Machine-learning estimates, not calculations

formula	symmetry	system	functional	result
h-BN	P63/mmc	C on B's site next to Sn on B's site	ML-predicted HSE06	binding energy for E_F pinned at mid-gap 0.29 eV
bixbyite In2O3	-	C on the O site next to a N atom at an interstitial site	ML-HSE06	fixed-charge binding energy (q = +3) 3.49 eV